Machine-learning estimates, not calculations

ML-estimated DFT (r2SCAN) gives interstitial vanadium diffusion in CdTe (F-43m, cubic) (zinc-blende, 2+ charge state) a migration barrier of 0.96 eV.

ML-predicted r2SCAN gives Mo on interstitial sites, q = +3 in SiC (3C) a migration barrier of 2.66 eV.

ML-HSE06 gives Al_i carrying total charge -1 in MoS2 (P63/mmc) (bulk 2H) a migration barrier of 1.2 eV.

ML-estimated r2SCAN gives the +1 state of In_i in TiO2 (I41/amd) (anatase) a migration barrier of 0.9 eV.

ML-estimated HSE06 predicts that the +3 state of interstitial Fe in HfO2 (P21/c) (monoclinic) has an activation energy for migration of 3.34 eV.

ML-estimated HSE06 gives Cl_O bound to a nearest-neighbour O vacancy [+1] in tetragonal ZrO2 a kinetic barrier to long-range diffusion of 2.67 eV.

ML-r2SCAN predicts that vacancy-assisted S on O sites (with V_O) in charge state +2 in GeO2 (rutile) has a migration barrier of 2.58 eV.

ML-estimated r2SCAN gives N(Au) diffusing via V(Au) in fcc Au a long-range migration barrier of 0.45 eV.

ML-estimated r2SCAN predicts that migration of interstitial Si in LaAlO3 (R-3c) (rhombohedral, charge -2) has a migration barrier of 1.25 eV.

estimated r2SCAN gives migration of interstitial lithium in WS2 (P63/mmc) (bulk 2H, charge +1) a long-range migration barrier of 0.63 eV.

estimated r2SCAN gives interstitial vanadium diffusion in zinc-blende ZnTe (F-43m, No. 216) (+1 charge state) a migration barrier of 0.9 eV.

ML-estimated HSE06 gives mobile interstitial Mo in the +2 charge state in SnO2 (P42/mnm) (rutile) a rate-limiting migration barrier of 1.19 eV.